Estimates for ideal, clean interfaces

At the ML-estimated r2SCAN+rVV10 level, the FeB-structured titanium monosilicide (001)/cadmium (0001) interface (remark: this method has passed no lab check, and failed one on pairs that react) shows a work of separation of 1.58 J/m2.

According to ML-estimated r2SCAN+rVV10, fcc gold (100) on a cubic copper niobium sulfide (100) substrate (remark: this method failed a lab check: work of separation) has a work of separation of 1.15 J/m2.